Machine-learning estimates, not calculations

HfO2, Pd_int [+1], monoclinic | ML-HSE06 | energy barrier for diffusion (excluding formation): 2.77 eV
4H-SiC, interstitial vanadium diffusion, q = +3 | ML-r²SCAN | migration barrier: 2.73 eV